Learned estimates of DFT results for materials that may not exist (not first-principles results).

We ran ML-r²SCAN+rVV10 on the point defect V_O[0] in SmYBi₂O₆ (Pnma) (in the oxygen-rich limit) and found that its E_form is 3.95 eV.

When the point defect V_Ir[0] in PaIr (Pm-3m) (in the iridium-rich limit) is calculated with ML-r²SCAN, the E_form is 1.63 eV.

We ran ML-r²SCAN on a neutral Ge vacancy in Ta3Ge2 (P4/mbm) (Ge-rich) and found that its E_form is 1.28 eV.

When the point defect V_Ru[0] in Ta₃Ru₈Pt₅ (P4/mmm) (in the ruthenium-rich limit) is calculated with ML-r²SCAN, the E_form is 1.79 eV.

When the point defect V_Pt[0] in NaMn₉Pt₃N₁₁ (P-4m2) (in the platinum-rich limit) is calculated with ML-r²SCAN, the E_form is 0.78 eV.

We ran ML-r²SCAN on the point defect V_N[0] in Th₃Be₆Ge₉N₂₀ (I-42m) (in the nitrogen-rich limit) and found that its E_form is 2.10 eV.

We ran ML-r²SCAN+U on a neutral Al vacancy in Al3Ga3O11 (P-1) (Al-rich) and found that its E_form is 11.92 eV.

When the point defect V_O[0] in Ba₂Nb₂TeO₁₀ (Pbca) (in the oxygen-rich limit) is calculated with ML-r²SCAN+rVV10, the E_form is 2.51 eV.

When the point defect V_S[0] in Li₄Cr₂Mo₃S₁₀ (C2/c) (in the sulfur-rich limit) is calculated with ML-r²SCAN+U, the E_form is 3.01 eV.

We ran ML-r²SCAN+U on the point defect V_W[0] in WMo₂O₈ (P-1) (in the tungsten-rich limit) and found that its E_form is 6.56 eV.

We ran ML-r²SCAN on the point defect V_O[0] in Cu₁₃Rh₃Dy₉O₃₆ (P1) (in the oxygen-rich limit) and found that its E_form is 1.28 eV.

We ran ML-r²SCAN on the point defect V_O[0] in HgWO₄ (C2/c) (in the oxygen-rich limit) and found that its E_form is 3.10 eV.

We ran ML-r²SCAN on the point defect V_Ho[0] in HoSc₇Se₂ (Pma2) (in the holmium-rich limit) and found that its E_form is 2.20 eV.

We ran ML-HSE on the point defect V_S[0] in Pb₃MnS₄ (P-43m) (in the sulfur-rich limit) and found that its E_form is 2.28 eV.

We ran ML-r²SCAN on the point defect V_As[0] in ZnAs₂O₄ (P4₂/mbc) (in the arsenic-rich limit) and found that its E_form is 4.85 eV.

We ran ML-r²SCAN on the point defect V_N[0] in Mg₂Zr₃N₅ (C2/m) (in the nitrogen-rich limit) and found that its E_form is 3.92 eV.